Values estimated by a neural network for real and hypothetical materials (not calculations):

| Formula | Symmetry | System | Method | Remark | Result |
|---|---|---|---|---|---|
| YLi2ScO4 | P-3m1 | - | ML-r²SCAN | - | effective mass of electrons 1.09 m_e |
| ordered K<sub>0.875</sub>Rb<sub>0.125</sub>SN | Pc | - | ML-r²SCAN and r²SCAN+rVV10 | - | static dielectric constant 6.05 |
| Gd<sub>3</sub>K<sub>11</sub>O<sub>47</sub>S<sub>8</sub>V<sub>4</sub>Zn<sub>3</sub> | P1 | - | ML-HSE06, on the structure from r²SCAN+U | - | optical permittivity ε<sub>opt</sub> 2.63 |
| Cmc2<sub>1</sub> Bi<sub>2</sub>GeO<sub>5</sub>(100) covered by Fm-3m AgCl(100) | - | - | ML-r²SCAN+rVV10 | this method failed a lab check | separation work 0.76 J/m² |
| β-Al<sub>0.75</sub>In<sub>0.25</sub>GaO<sub>3</sub>/β-Al<sub>1.5</sub>In<sub>0.5</sub>O<sub>3</sub> heterojunction, (010) orientation, at the in-plane lattice constant of β-In<sub>0.25</sub>Ga<sub>1.75</sub>O<sub>3</sub> | - | - | an ML model of a dielectric-dependent hybrid+SOC | this method failed a lab check | valence band offset E<sub>v</sub>(β-Al<sub>0.75</sub>In<sub>0.25</sub>GaO<sub>3</sub>) − E<sub>v</sub>(β-Al<sub>1.5</sub>In<sub>0.5</sub>O<sub>3</sub>) 0.26 eV |
| MnTe(11-20) surface | P6<sub>3</sub>mc | from the bulk band edges | ML-r²SCAN | - | IP 5.73 eV |
| amorphous Si<sub>0.74</sub>Ti<sub>0.21</sub>Mg<sub>0.05</sub>O<sub>1.542</sub>N<sub>0.272</sub> | - | - | ML-HSE | a learned potential made the glass | estimated E<sub>gap</sub> (incl. tail states) 3.44 eV |
| amorphous Ga<sub>7</sub>Al<sub>4</sub>Sb<sub>32</sub>Se<sub>57</sub> | - | - | an ML model of a learned potential | - | density 5.06 g/cm3 |
| H<sub>2</sub>HfS(100) surface | Pmmn | - | ML-r²SCAN | - | vacuum work function 4.72 eV |
| BaBiAsSe | R3m | - | ML-r²SCAN+rVV10 | - | E<sub>f</sub> -1.09 eV/atom |
| O<sub>5</sub>V<sub>2</sub> | P2<sub>1</sub>/m | point defect C<sub>O</sub> | an ML model of the study of a defect (r²SCAN+rVV10, against HSE06's band edges) | further charges may be stable | E<sub>f</sub>(defect) at E<sub>F</sub> = (E<sub>V</sub> + E<sub>C</sub>)/2 for the most favorable chemical potentials 2.33 eV |
| Si<sub>0.0625</sub>Ge<sub>0.9375</sub>/Si<sub>0.9375</sub>Ge<sub>0.0625</sub> heterojunction, (001) orientation, at the in-plane lattice constant of Si<sub>0.25</sub>Ge<sub>0.75</sub> | - | - | ML-HSE06+SOC | this method failed a lab check | valence band offset E<sub>v</sub>(Si<sub>0.0625</sub>Ge<sub>0.9375</sub>) − E<sub>v</sub>(Si<sub>0.9375</sub>Ge<sub>0.0625</sub>) 0.56 eV |